Estimated by a model fitted to DFT

Crystal, Space group, System, Method, Result
diamond-cubic Ge, Fd-3m, H on Ge's site next to Si on Ge's site, ML-estimated hybrid DFT (HSE06), "binding energy of the complex (energy cost of separating the pair) for n-type limit, EF = Ec -0.02 eV"
cubic yttrium(III) oxide, No. 206, nearest-neighbor Ge_Y–Se_O pair, surrogate hybrid DFT (HSE06), binding energy of the complex (energy cost of separating the pair) for neutral defects 1.25 eV
HZO, No. 7, "nearest-neighbor La_Hf–Co_i pair, an ordered alloy", estimated hybrid DFT (HSE06), binding energy of the complex (energy cost of separating the pair) for La_Hf⁻¹ + Co_i⁺⁴ ⇌ (La_Hf-Co_i)⁺³ 0.91 eV
baddeleyite (zirconium oxide), -, nearest-neighbor Cl_O–Se_O pair, surrogate hybrid DFT (HSE06), binding energy of the complex (energy cost of separating the pair) for neutral defects 0.41 eV